According to ML-r2SCAN+rVV10, a neutral missing Ba atom (VBa) in Ba2CuS5Te in Cmc21, no. 36 (Ba-rich chemical potentials) has an E_f of 6.35 eV.